Surrogate-model predictions

surrogate r²SCAN+rVV10 gives P-1 HfZrO4(101) [baddeleyite (-101)] on Pbam Bi2Al4O9(100) a work of separation of 0.38 J/m².